Values estimated by a neural network

[ML-r2SCAN meta-GGA] ZrCr2 on AlGaAs2(110): interface energy E_int = 0.1 J/m^2